Estimated by a model fitted to DFT

- CuAl (001)/La2O2Se (0001): ML-predicted r2SCAN+rVV10 (remark: this method failed a lab check: work of separation) work per unit area to separate the interface into two free surfaces 1.28 J m⁻²
- PtCoO2 (0001)/Ni3Se2 (01-12): ML-predicted r2SCAN+rVV10 work per unit area to separate the interface into two free surfaces 3 J m⁻²
- YMg (110)/CoSi2 (111): ML-predicted r2SCAN+rVV10 work per unit area to separate the interface into two free surfaces 3.01 J m⁻²
- PbF2 (111)/BeO (11-20): ML-predicted r2SCAN+rVV10 work per unit area to separate the interface into two free surfaces 0.83 J m⁻²
- Fm-3m NaF(100) on Fm-3m BaS(100): ML-predicted r2SCAN+rVV10 work per unit area to separate the interface into two free surfaces 0.39 J m⁻²
- Pt2Si3 (0001)/YB6 (111): ML-predicted r2SCAN+rVV10 work per unit area to separate the interface into two free surfaces 2.07 J m⁻²
- W (110) on TiO2-terminated SrTiO3 (001): ML-predicted r2SCAN+rVV10 (remark: this method failed a lab check: a work of adhesion's change between two substrates) reversible work per unit area to separate the interface into two free surfaces 2.07 J m⁻²
- Fm-3m ScSb(100) on Pmmn TaNi3(001): ML-predicted r2SCAN+rVV10 work per unit area to separate the interface into two free surfaces 2.51 J m⁻²
- I4/mmm In(101) on I4/m Ti4O5(101): ML-predicted r2SCAN+rVV10 work per unit area to separate the interface into two free surfaces 2.25 J m⁻²
- Au (111) on TiC (110): ML-predicted r2SCAN+rVV10 (remark: this method has passed no lab check, and failed one on pairs that react) reversible work per unit area to separate the interface into two free surfaces 2.88 J m⁻²
- Er (10-10)/Ti3B4 (001): ML-predicted r2SCAN+rVV10 work per unit area to separate the interface into two free surfaces 2.64 J m⁻²
- Pm-3m Pd3Sn(100) on Fm-3m KI(100): ML-predicted r2SCAN+rVV10 (remark: this method failed a lab check: work of separation) work per unit area to separate the interface into two free surfaces 0.81 J m⁻²
- SrY2O4 (100)/RbDyS2 (0001): ML-predicted r2SCAN+rVV10 work per unit area to separate the interface into two free surfaces 0.66 J m⁻²
- YbSi2 (10-11)/NbIr3 (111): ML-predicted r2SCAN+rVV10 work per unit area to separate the interface into two free surfaces 3.49 J m⁻²
- WC (10-10)/AuSn (10-10): ML-predicted r2SCAN+rVV10 work per unit area to separate the interface into two free surfaces 1.64 J m⁻²
- TaAs (001)/W2C (111): ML-predicted r2SCAN+rVV10 work per unit area to separate the interface into two free surfaces 4.48 J m⁻²
- Li (110) on ZrSiO4 (101): ML-predicted r2SCAN+rVV10 (remark: this method failed a lab check: a work of adhesion's change between two substrates) reversible work per unit area to separate the interface into two free surfaces 1.94 J m⁻²
- ZrRu (100)/PbBrF (001): ML-predicted r2SCAN+rVV10 (remark: this method failed a lab check: work of separation) work per unit area to separate the interface into two free surfaces 1.57 J m⁻²
- Pt2Si (101)/Co2Si (001): ML-predicted r2SCAN+rVV10 work per unit area to separate the interface into two free surfaces 3.48 J m⁻²
- TbMg (100)/CoGe2 (201): ML-predicted r2SCAN+rVV10 work per unit area to separate the interface into two free surfaces 3.09 J m⁻²
- YB4 (100)/ZrGeO4 (001): ML-predicted r2SCAN+rVV10 (remark: this method failed a lab check: work of separation) work per unit area to separate the interface into two free surfaces 1.54 J m⁻²
- I4/mmm In(101) on Pm-3m RuAl(111): ML-predicted r2SCAN+rVV10 work per unit area to separate the interface into two free surfaces 3.57 J m⁻²
- YB4 (100)/FePt (100): ML-predicted r2SCAN+rVV10 work per unit area to separate the interface into two free surfaces 3.03 J m⁻²
- Os (0001) on Zr-terminated SrZrO3 (101): ML-predicted r2SCAN+rVV10 (remark: this method failed a lab check: a work of adhesion's change between two substrates) reversible work per unit area to separate the interface into two free surfaces 1.57 J m⁻²